Hf2Mg5W6 (space group R-3m) / ML-r2SCAN meta-GGA / compression modulus: 114 GPa
HfSc2Si4Pd3Pt8 (space group Cm, monoclinic) / ML-r2SCAN meta-GGA / compression modulus: 194 GPa